Surrogate-model predictions for materials that may not exist (not simulated directly)

According to ML-r2SCAN+rVV10, Ba₂SSe₂Sr₂Te (space group P6₃/mmc) (at 300 K) has a median MFP of heat-carrying phonons of 22 nm.
At the ML-r2SCAN level, RaTaF7 (space group P21/m) (at 300 K) shows a median MFP of heat-carrying phonons of 2.3 nm.
According to ML-r2SCAN, K₂N₂Zr (space group C2/m) (at 300 K) has a median MFP of heat-carrying phonons of 11 nm.
At the ML-r2SCAN+U level, AlCrMgO₄ (space group Imma) (at 300 K) shows a median MFP of heat-carrying phonons of 139 nm.